Surrogate-model predictions

Crystal; Method; Work of separation [J/m²]
CsCl-type NdZn (100) on a hexagonal Ho (10-10) substrate; ML-predicted r²SCAN+rVV10; 2.51
Fm-3m LuS(100) on I4/mmm Hf3Te2(001); ML-predicted r²SCAN+rVV10; 0.82